a film of Cs2PtC2 (10-10) on InGaN2 (100) [wurtzite (11-20)] was studied in ML-r2SCAN+rVV10 with HSE06 band edges, where its valence band lineup (Cs2PtC2 measured from InGaN2) equals 1.42 eV.
Within ML-r2SCAN+rVV10 with HSE06 band edges, a missing In atom in In2Ta3Cl9 in C2/m (under the most favorable growth conditions for the defect) (remark: further charges may be stable) is found to have a defect formation enthalpy with the Fermi energy at midgap of -0.33 eV.